Estimates from a network trained on simulations (not first-principles results)

* monoclinic Hg₄Ag₅As₈Cl₅ (001) (C2/m, no. 12), from the bulk band edges: ML-r2SCAN ionisation energy 6.13 eV